Estimated by a model fitted to DFT

monoclinic HfO2, interstitial H paired with an extra, interstitial Ni atom by surrogate HSE06 -> reaction energy gain for H_i(+1) + Ni_i(0) → H_i–Ni_i(+1) 0.34 eV
4H-SiC, O on Si's site next to interstitial Cu by ML-predicted HSE06 -> stabilization energy of the pair in O_Si(+1) + Cu_i(+1) → O_Si–Cu_i(+2) 0.51 eV